Values estimated by a neural network for possibly hypothetical materials

Calculations on AlSb0.8125P0.1875/Cd0.25Mg0.75S, pseudomorphic on Ge(110) with ML-HSE06+SOC (remark: this method failed a lab check) yield a valence band offset ΔEv (positive if lower in Cd0.25Mg0.75S) of 2.54 eV.
With ML-HSE06+SOC, we obtain for InAs/In0.625Al0.25Ga0.125As on In0.75Al0.25As(001) (remark: this method failed a lab check) a valence band offset ΔEv (positive if lower in In0.625Al0.25Ga0.125As) of 0.17 eV.
Calculations on InAs/InSb, pseudomorphic on ZnS0.25Te0.75(001) with ML-HSE06+SOC (remark: this method failed a lab check) yield a valence band offset ΔEv (positive if lower in InSb) of -1.01 eV.
With ML-HSE06+SOC, we obtain for GaAs0.5Sb0.5/Hg0.3125Mg0.6875Te, pseudomorphic on AlAs0.375Sb0.625(001) (remark: this method failed a lab check) a valence band offset ΔEv (positive if lower in Hg0.3125Mg0.6875Te) of 0.51 eV.